# Machine-learning estimates for possibly hypothetical materials

At the ML-DFT-HSE06 level, YNiPtSn (space group F-43m) shows an estimated E_gap of 0.0 eV.